compound  method  remark  result
cubic PbSe (110)/rhombohedral BaTiO3 (11-20) stack  ML-r²SCAN+rVV10 with HSE06 band edges  -  valence band lineup (PbSe measured from BaTiO3) 2.67 eV
orthorhombic BiGaO3 (010)/cubic ZrO2 (110) stack  ML-r²SCAN+rVV10 with HSE06 band edges  -  valence band lineup (BiGaO3 measured from ZrO2) 0.38 eV
orthorhombic RuP2 (010)/hexagonal MoTe2 (0001) stack  ML-r²SCAN+rVV10 with HSE06 band edges  -  valence band lineup (RuP2 measured from MoTe2) -0.51 eV
cubic Cu3TaSe4 (100)/orthorhombic NdGaO3 (100) stack  ML-r²SCAN+rVV10 with HSE06 band edges  4f levels left out  valence band lineup (Cu3TaSe4 measured from NdGaO3) 2.38 eV
F-43m ZnS(110) on P-4m2 InGaP2(112) [zincblende (110)]  ML-r²SCAN+rVV10 with HSE06 band edges  -  valence band lineup (ZnS measured from InGaP2) -1.12 eV
Fm-3m NaCl(100) on P-31m BaSb2O6(10-12)  ML-r²SCAN+rVV10 with HSE06 band edges  -  valence band lineup (NaCl measured from BaSb2O6) 0.27 eV
monoclinic XeF4 (11-1)/hexagonal InGaO3 (10-10) stack  ML-r²SCAN+rVV10 with HSE06 band edges  -  valence band lineup (XeF4 measured from InGaO3) -1.41 eV
Pa-3 RuTe2(100) on Pmc21 ScAlN2(010) [wurtzite (10-10)]  ML-r²SCAN+rVV10 with HSE06 band edges  -  valence band lineup (RuTe2 measured from ScAlN2) 0.51 eV
cubic Ag2O (100)/tetragonal SnF4 (001) stack  ML-r²SCAN+rVV10 with HSE06 band edges  -  valence band lineup (Ag2O measured from SnF4) 4.73 eV
trigonal PtS2 (0001)/orthorhombic BaH2 (100) stack  ML-r²SCAN+rVV10 with HSE06 band edges  -  valence band lineup (PtS2 measured from BaH2) 0.39 eV
cubic Ar (110)/tetragonal SnO2 (100) stack  ML-r²SCAN+rVV10 with HSE06 band edges  -  valence band lineup (Ar measured from SnO2) -1.97 eV
orthorhombic Ca2Ge (001)/rhombohedral MgTiO3 (0001) stack, coincidence cell 4  ML-r²SCAN+rVV10 with HSE06 band edges  -  valence band lineup (Ca2Ge measured from MgTiO3) 4.99 eV